Estimated by a model fitted to DFT

formula	space group	case	functional	pairing energy (> 0 is attractive) for (Ag_{Al}–Ca_{Al})¹⁻ formed from Ag_{Al}⁰ + Ca_{Al}¹⁻ [eV]
alpha-aluminium oxide	R3̄c	Ag–Ca defect pair (Ag_{Al}–Ca_{Al})	estimated hybrid DFT (HSE06)	0.69